Rough figures, taken from calculations and perturbed at random

According to approximate HSE06, Cd at a site normally held by Ga next to Si substituting for Ga in wurtzite GaN (P63mc) has an energy of the +1/0 transition above the valence band top of 0.19 eV. According to approximate HSE06, Ge substituting for Y next to N at a site normally held by O in cubic Y2O3 (Ia-3) has a transition level above valence band (+4/+3) of 1.46 eV.